At the ML-r²SCAN+rVV10 level, SnP2O6 (stannous metaphosphate) (space group P21/c, no. 14) shows a hole mass of 4 m_e. At the ML-r²SCAN+rVV10 level, Cs6SbIrSe4 (space group Fm-3m, no. 225) shows a hole mass of 7 m_e. At the ML-DFT (r2SCAN) level, KSr2BiF8 (space group I4/mmm, no. 139) shows a hole mass of 5 m_e. According to ML-DFT (r2SCAN), CaYCuO3 (space group P21/c, no. 14) has a hole mass of 6 m_e. According to ML-r²SCAN, averaged at 300 K, over all directions, SrY2SeS3 (space group Fddd, no. 70) has a mean hole mass of 0.9 mₑ. At the ML-DFT (r2SCAN) level, Cu2HfO3 (space group R3c, no. 161) shows a hole mass of 5 m_e. According to ML-r²SCAN+U, MgNiCo3O8 (space group P-42m) has a hole mass of 2.8 m_e. According to ML-DFT (r2SCAN), BeAl2SiO6 (space group I41/amd, no. 141) has a hole mass of 2.4 m_e.